Machine-learning estimates, not calculations

According to surrogate r²SCAN+rVV10, the cubic TlBr(100)/cubic CaF2(110) interface has a work of separation of 0.33 J/m².